Properties predicted by machine learning:

We ran ML-r2SCAN on trigonal Ni$_2$GaZn$_6$ [No. 164] and found that its abs. cross section per particle volume (small sphere in water, 700–1350 nm) is 4.9 μm²/μm³.
We ran ML-r2SCAN+U on monoclinic CaGeF$_5$ [No. 15] (at 300 K) and found that its median phonon mean free path for heat conduction is 2.7 nm.
When Sc3NbAg2Ru3 [P-62m] is calculated with ML-r2SCAN, the total magnetic moment per atom is 0.00 μB per atom.
When trigonal YAlWO$_6$ [No. 163] is calculated with ML-r2SCAN, the strongest IR peak position is 447 cm⁻¹.
We ran ML-r2SCAN shifted to the HSE06 gap on orthorhombic RaAlH$_5$ [No. 33] and found that its α at 589 nm (direct transitions only) is 0 per μm.
We ran ML-r2SCAN on triclinic SrHf$_2$O$_5$ [No. 2] and found that its vibrational part of the static dielectric constant is 15.
When rhombohedral Ca$_2$Cu$_5$Ag$_{12}$ [No. 166] is calculated with ML-r2SCAN, the abs. cross section per particle volume (small sphere in water, 400–700 nm) is 35 μm²/μm³.
When triclinic ordered AgIn$_{0.5}$Ga$_{0.5}$Se$_{0.5}$S$_{1.5}$ [No. 1] is calculated with ML-r2SCAN, the r2SCAN-calculated gap in the absence of spin-orbit effects is 1.1 eV.
When tetragonal Zn$_2$SbI [No. 122] is calculated with ML-r2SCAN+rVV10 shifted to the HSE06 gap, the ideal solar conversion efficiency of a 0.5 micron thick PV cell without phonon-assisted absorption is 21 %.
We ran ML-r2SCAN+rVV10 shifted to the HSE06 gap on InGa2P3 [P3m1] and found that its double refraction at long wavelengths is 0.020.
When rhombohedral NaRhO$_2$ [No. 166] is calculated with ML-r2SCAN, the vibrational zero-point energy is 66 meV per atom.
We ran ML-r2SCAN on orthorhombic ScY$_2$SeC [No. 63] and found that its elastic constant C$_{12}$ is 44 GPa.